Estimated by a model fitted to DFT

surrogate r²SCAN+rVV10 run on InSb(111)A grown on BaTe₃(100) finished: ideal work of separation (W_sep) = 0.87 J/m^2
surrogate r²SCAN+rVV10 run on Ti₂AlN(0001) grown on SiO₂(001) (P4₁2₁2) (remark: this method failed a lab check: work of separation) finished: ideal work of separation (W_sep) = 3.13 J/m^2
surrogate r²SCAN+rVV10 run on CrO₂(110) grown on Cu(111) finished: ideal work of separation (W_sep) = 1.69 J/m^2
surrogate r²SCAN+rVV10 run on HoHg(100) grown on Ta₂B(001) finished: ideal work of separation (W_sep) = 3.5 J/m^2
surrogate r²SCAN+rVV10 run on TiO(201̄) grown on YCo₅(0001) finished: ideal work of separation (W_sep) = 3.12 J/m^2
surrogate r²SCAN+rVV10 run on ZrAl₃(001) grown on Ag(110) finished: ideal work of separation (W_sep) = 2.35 J/m^2
surrogate r²SCAN+rVV10 run on LaInO₃(010)/Cr(110) interface (remark: this method failed a lab check: a work of adhesion's change between two substrates) finished: separation work = 3.03 J/m^2
surrogate r²SCAN+rVV10 run on Fm-3m K2O(110) on C2/m As2Te3(201) finished: ideal work of separation (W_sep) = 0.55 J/m^2